Compound  Symmetry  Case  Method  Remark  Result
PbHfO<sub>3</sub>/YInO<sub>3</sub> heterojunction grown on PbHf<sub>0.75</sub>Ti<sub>0.25</sub>O<sub>3</sub>(001)  -  -  an ML model of a dielectric-dependent hybrid+SOC  this method failed a lab check  conduction-band offset (YInO<sub>3</sub> minus PbHfO<sub>3</sub>) 0.62 eV
SnIrV<sub>4</sub>C<sub>2</sub>  Pmmn  neutral Ir vacancy (Vac<sub>Ir</sub>), Ir-rich conditions  ML-r2SCAN  -  ΔE<sub>f</sub> 1.68 eV
PtPb4 on GaAs(110)  -  -  ML-r²SCAN with HSE06 band edges  this method failed a lab check  Schottky barrier height for electrons 0.77 eV
Ti (0001)/1L-arsenene junction  -  -  ML-r²SCAN+rVV10  -  W<sub>ad</sub> (unrelaxed) 4.20 J/m²
GaAuRb<sub>2</sub>H<sub>6</sub>  Cm  -  ML-PBEsol+U  -  ε<sub>∞</sub> 3.12
Co2Ge  P63/mmc  (0001) surface  an ML model of the study of adsorption in HSE06+D4 (starting from r²SCAN's structures)  -  adsorption energy ΔE_H calculated with HSE06+D4 -0.43 eV
FeGeS<sub>3</sub>  P-3m1  -  ML-r²SCAN+rVV10  -  ΔE<sub>f</sub> -0.42 eV atom⁻¹
WSc<sub>6</sub>Sb<sub>2</sub>  P-62m  -  ML-r2SCAN  -  ΔE<sub>f</sub> -0.57 eV atom⁻¹
cubic AuZn (110) deposited on monoclinic ScAl<sub>3</sub>N<sub>4</sub> (010) [wurtzite (11-20)]  -  -  ML-r²SCAN+rVV10  this method failed a lab check  separation work 1.53 J/m²
RuNbO<sub>4</sub>  Pna2<sub>1</sub>  antisite Nb on the Ru sublattice (NbRu)  ML-HSE06  further charges may be stable  ε(+/0) − E<sub>v</sub> 1.20 eV
Sn<sub>2</sub>Ti<sub>4</sub>CN  P-3m1  -  ML-r²SCAN, quasi-harmonic to first order  -  mean linear thermal expansion coefficient at 300 K from r2SCAN 8.9 ×10⁻⁶ K⁻¹
AcLa<sub>2</sub>Tl<sub>3</sub>S<sub>6</sub>  P-31m  -  ML-r²SCAN+rVV10  -  hole effective mass 0.46 m0
CrW gate on a-Al<sub>2</sub>O<sub>3</sub>  -  -  ML-r2SCAN  a learned potential made the glass  W<sub>sep</sub> (unrelaxed) 2.53 J/m²
Tl(0001) on LiCl(110) (rock salt structure)  -  -  ML-r²SCAN+rVV10 with HSE06 band edges  -  Schottky barrier height for electrons 3.47 eV
Fm-3m Al(110) on P42/nmc ZrO2(101), fit 3  -  -  ML-r²SCAN+rVV10 with HSE06 band edges  this method failed a lab check  Schottky barrier height for electrons 1.13 eV
Y4MgZn18In  P4/mmm  -  ML-r2SCAN  -  compression modulus 81 GPa
interface between ZrGa<sub>2</sub> and ZnO (000-1)  -  -  ML-r²SCAN with HSE06 band edges  this method failed a lab check  Schottky barrier height for electrons 0.14 eV
Cu<sub>3</sub>Au (111)/1L-MoSSe (Se side down) junction  -  -  ML-r²SCAN+rVV10 with HSE06 band edges  this method failed a lab check  Schottky barrier height for electrons 0.76 eV
TlAsO<sub>2</sub>  Pca2<sub>1</sub>  (010) slab, from the bulk band edges  ML-HSE06  -  VBM depth below vacuum 5.69 eV
Ba6InSn2As3P4  R3  -  ML-r²SCAN+rVV10  -  m<sub>e</sub>* 0.74 m0
monoclinic C₆H₄CdNO₅P  P2₁/c  -  ML-r2SCAN  -  ε<sub>∞</sub> 3.06
Pnma IrSi(101) on I4/mmm Bi2O2Te(103)  -  -  ML-r²SCAN+rVV10  this method failed a lab check  separation work 1.70 J/m²
a-Hf–Ta–La–O (18.1 at.% Hf, 10.3 at.% Ta, 3.9 at.% La and 67.7 at.% O)  -  -  ML-r²SCAN+rVV10  a learned potential made the glass  E-modulus 121 GPa
Bi  R-3m  dilute Ir solute  ML-r²SCAN+rVV10  -  solution energy relative to the elemental solute 1.92 eV
a-Ti–P–O (23.6 at.% Ti, 8.3 at.% P and 68.1 at.% O)  -  -  ML-r²SCAN+rVV10  a learned potential made the glass  density ρ 3.41 g/cm^3
Ca<sub>7</sub>RaN<sub>4</sub>F<sub>4</sub>  Pm  -  ML-r2SCAN  -  ε<sub>∞</sub> 4.30
GaAlPr<sub>2</sub>O<sub>6</sub>  P2<sub>1</sub>/c  (112) slab  ML-r2SCAN  4f levels left out  VBM depth below vacuum 6.50 eV
InAsSe<sub>4</sub>  I-4  -  ML-r2SCAN  -  static dielectric constant ε<sub>0</sub> 10.7
MgAg<sub>7</sub>B<sub>14</sub>Pt<sub>14</sub>Au<sub>7</sub>  R-3m  -  ML-r2SCAN  -  estimated bandgap 0.00 eV
IrO<sub>2</sub> (110)/1L-WSi<sub>2</sub>N<sub>4</sub> junction  -  -  ML-r²SCAN+rVV10  -  W<sub>ad</sub> (unrelaxed) 0.55 J/m²
PtW on amorphous SiO2  -  -  ML-r2SCAN  a learned potential made the glass  W<sub>sep</sub> (unrelaxed) 0.74 J/m²
LaInO<sub>3</sub>/CaSnO<sub>3</sub> heterojunction grown on La<sub>0.5</sub>Bi<sub>0.5</sub>ScO<sub>3</sub>(001)  -  -  an ML model of a dielectric-dependent hybrid+SOC  this method failed a lab check  conduction-band offset (CaSnO<sub>3</sub> minus LaInO<sub>3</sub>) -1.18 eV